# ML estimates for possibly hypothetical materials

Crystal & Space group & System & Method & Remark & Result \\
\hline
glassy La$_{0.68}$Al$_{0.23}$B$_{0.09}$O$_{1.5}$ & - & - & ML-r2SCAN with HSE06's shift & a learned potential made the glass; this method failed a lab check & estimated Tauc gap 5.34 eV \\
Li$_{2}$LaBiO$_{8}$ & P$\bar{1}$ & - & ML-r²SCAN & - & static dielectric constant 12.6 \\
C$_{3}$H$_{5}$N$_{3}$S & P2$_{1}$/c & - & ML-r2SCAN+rVV10 & - & bulk modulus 13.5 GPa \\
Rb4NdDy2BiS8 & C2/m & (100) surface & ML-r²SCAN & - & surface energy 0.39 J/m² \\
YInTe$_{3}$ & P6$_{3}$mc & - & ML-G0W0 with spin-orbit coupling & - & estimated band gap 1.24 eV \\
Na4Nb2Tl2SiSe9 & P-1 & - & ML-r2SCAN+rVV10 & - & hole mass 2.05 m_e \\
RbZn$_{2}$HP$_{2}$O$_{8}$ & P$\bar{1}$ & F dopant on an O site, in the growth that favours it most & ML-r2SCAN with HSE06 band edges & further charges may be stable & formation energy with Fermi level in mid gap 1.28 eV \\
AlMn$_{2}$O$_{6}$ & Pbcn & (1 0 1) surface plane & ML-BEEF-vdW, on RPBE's structures & - & adsorption energy of CO by BEEF-vdW -0.76 eV \\